Learned estimates of DFT results for possibly hypothetical materials.

CaTe (F-43m), Ca migration by the interstitial mechanism, charge: 2, path: the easiest
functional: ML-r2SCAN+rVV10 on a learned potential's paths
migration barrier E_m: 0.58 eV

monoclinic ordered Ga0.25Al0.75P (Cm, monoclinic), P vacancy hopping, ion charge: -3, path: the easiest
functional: ML-HSE06 on a learned potential's paths
migration barrier E_m: 1.94 eV

tetragonal MgTeSe (P-4m2, tetragonal), migration of the Mg interstitial, ion charge: 2, path: the easiest
functional: ML-r2SCAN+rVV10 on a learned potential's paths
migration barrier E_m: 0.45 eV

cubic Cs2PaUO6 (Fm-3m, cubic), O vacancy hopping, ion charge: -2, path: the easiest
functional: ML-r2SCAN on a learned potential's paths
migration barrier E_m: 1.04 eV

tetragonal strontium tungstate (I4_1/a, tetragonal), Sr vacancy hopping, ion charge: 2, path: the easiest
functional: ML-HSE06 on a learned potential's paths
migration barrier E_m: 1.76 eV

ScAl7N8 (P-1), Al migration by the vacancy mechanism, charge: 3, path: the easiest
functional: ML-r2SCAN on a learned potential's paths
migration barrier E_m: 2.06 eV

cubic Lu2MnS4 (Fd-3m, cubic), Lu vacancy hopping, ion charge: 2, path: the easiest
functional: ML-HSE06 on a learned potential's paths
migration barrier E_m: 1.24 eV

tetragonal ordered AlAs0.5P0.5 (P-4m2, tetragonal), Al vacancy hopping, ion charge: 3, path: the easiest
functional: ML-r2SCAN on a learned potential's paths
migration barrier E_m: 1.66 eV